Machine-learning estimates, not calculations

Task: estimate the ML-HSE06 result for P on Zn's site next to interstitial Be in wurtzite ZnO [P63mc].
Answer: binding energy of the complex for (P$_{\mathrm{Zn}}$-Be$_{\mathrm{i}}$)$^{2+}$ from P$_{\mathrm{Zn}}^{+}$ + Be$_{\mathrm{i}}^{2+}$ + e⁻ (positive if bound) -0.19 eV

Task: estimate the ML-predicted HSE06 result for a Co–F defect pair (Co$_{\mathrm{i}}$–F$_{\mathrm{i}}$) in anatase TiO$_{2}$ [I4$_{1}$/amd].
Answer: binding energy of the complex for neutral defects (positive if bound) 2.74 eV

Task: estimate the ML-estimated HSE06 result for a Li–N defect pair (Li$_{\mathrm{Hf}}$–N$_{\mathrm{i}}$) in o-HfO$_{2}$ [Pca2$_{1}$].
Answer: binding energy of the complex for (Li$_{\mathrm{Hf}}$-N$_{\mathrm{i}}$)$^{0}$ from Li$_{\mathrm{Hf}}^{2-}$ + N$_{\mathrm{i}}^{2+}$ (positive if bound) 3.3 eV

Task: estimate the ML-estimated HSE06 result for a F–F defect pair (F$_{\mathrm{S}}$–F$_{\mathrm{S}}$) in 2H-WS$_{2}$.
Answer: binding energy of the complex for p-type limit, E$_{F}$ = E$_{v}$ (positive if bound) -0.08 eV

Task: estimate the ML-estimated HSE06 result for the complex formed by a substitutional Te impurity at the N site and vanadium in an interstitial position in β-Si$_{3}$N$_{4}$.
Answer: binding energy of the complex for (Te$_{\mathrm{N}}$-vanadium$_{\mathrm{i}}$)$^{2+}$ from Te$_{\mathrm{N}}^{+}$ + vanadium$_{\mathrm{i}}^{+}$ (positive if bound) -0.2 eV

Q: What does ML-predicted HSE06 give for a Sr–C defect pair (Sr$_{\mathrm{Ga}}$–C$_{\mathrm{i}}$) in alpha-GaN?
A: The binding energy of the complex for (Sr$_{\mathrm{Ga}}$-C$_{\mathrm{i}}$)$^{0}$ from Sr$_{\mathrm{Ga}}^{-}$ + C$_{\mathrm{i}}^{+}$ (positive if bound) is 0.99 eV.

Task: estimate the surrogate HSE06 result for a Sc–O defect pair (Sc$_{\mathrm{Zr}}$–O$_{\mathrm{i}}$) in monoclinic ZrO$_{2}$ [P2$_{1}$/c].
Answer: binding energy of the complex for (Sc$_{\mathrm{Zr}}$-O$_{\mathrm{i}}$)$^{+}$ from Sc$_{\mathrm{Zr}}^{-}$ + O$_{\mathrm{i}}^{2+}$ (positive if bound) 0.83 eV

Task: estimate the ML-HSE06 result for a Ge–Li defect pair (Ge$_{\mathrm{Zr}}$–Li$_{\mathrm{Zr}}$) in HfZrO$_{4}$ [Pc] (atomically ordered alloy).
Answer: binding energy of the complex for (Ge$_{\mathrm{Zr}}$-Li$_{\mathrm{Zr}}$)$^{+}$ from Ge$_{\mathrm{Zr}}^{+}$ + Li$_{\mathrm{Zr}}^{0}$ (positive if bound) 0.76 eV

Task: estimate the ML-predicted HSE06 result for a Cd–P defect pair (Cd$_{\mathrm{Ga}}$–P$_{\mathrm{In}}$) in CuAu-type InGaAs$_{2}$ (atomically ordered alloy).
Answer: binding energy of the complex for (Cd$_{\mathrm{Ga}}$-P$_{\mathrm{In}}$)$^{+}$ from Cd$_{\mathrm{Ga}}^{-}$ + P$_{\mathrm{In}}^{2+}$ (positive if bound) 0.71 eV

Task: estimate the ML-estimated HSE06 result for an Y–F defect pair (Y$_{\mathrm{In}}$–F$_{\mathrm{i}}$) in InGaZnO$_{4}$ [P2/m] (atomically ordered alloy).
Answer: binding energy of the complex for E$_{F}$ = E$_{v}$ + E$_{g}$/2 (positive if bound) 0.47 eV

Task: estimate the surrogate HSE06 result for F on O's site next to interstitial O in α-Al2O3 [R-3c].
Answer: binding energy of the complex for (F$_{\mathrm{O}}$-O$_{\mathrm{i}}$)$^{+}$ from F$_{\mathrm{O}}^{+}$ + O$_{\mathrm{i}}^{0}$ (positive if bound) 0.27 eV

Task: estimate the estimated HSE06 result for a Zn–O defect pair (Zn$_{\mathrm{Ge}}$–O$_{\mathrm{i}}$) in diamond-cubic Ge.
Answer: binding energy of the complex for (Zn$_{\mathrm{Ge}}$-O$_{\mathrm{i}}$)$^{2-}$ from Zn$_{\mathrm{Ge}}^{2-}$ + O$_{\mathrm{i}}^{0}$ (positive if bound) 0.03 eV